Task: estimate the ML-r²SCAN, quasi-harmonic to first order result for orthorhombic La3RuN4S in Pnma.
Answer: mean linear thermal expansion at 300 K by r2SCAN 9.2 10⁻⁶/K

Q: What does ML-r²SCAN, quasi-harmonic to first order give for delta-NbN?
A: The mean linear thermal expansion at 300 K by r2SCAN is 7.7 10⁻⁶/K.

Task: estimate the ML-r²SCAN, quasi-harmonic to first order result for tetragonal Re2Si6IrRh in P41.
Answer: mean linear thermal expansion at 300 K by r2SCAN 6.5 10⁻⁶/K

Q: What does ML-r²SCAN, quasi-harmonic to first order give for hexagonal Ti10Nb2TlSbRu12 in P63/mmc?
A: The mean linear thermal expansion at 300 K by r2SCAN is 7.6 10⁻⁶/K.